Machine-learning estimates for real and hypothetical materials

- Cr(110) on NbSi2(0001) (C40 structure): ML-r²SCAN+rVV10 (remark: this method failed a lab check) effective work of adhesion min(W_sep, 2γ_metal) 4.34 J/m²
- W12CoGa3 [P6_3/m]: ML-r²SCAN imaginary dielectric function ε_2 (interband only) at 1 eV 49.1
- NbSnI [R3m]: ML-r²SCAN+rVV10 maximum phonon gap 18 1/cm
- Ta12WO33 [C2]: ML-r²SCAN maximum squared thickness-shear coupling factor 0.0 %
- LaCuZnSc [F-43m]: ML-r²SCAN crystal density 6.06 g/cm3
- Fe3SbAs [P-62m]: ML-r²SCAN N(E_F) including spin-orbit coupling 0.520 per eV per atom
- PtAuInAl [P4mm]: ML-r²SCAN 450 nm reflectance 61.8 %
- Ca2(PO4)Br [Pbcm]: ML-r²SCAN predicted dE_g/d ln V -3.69 eV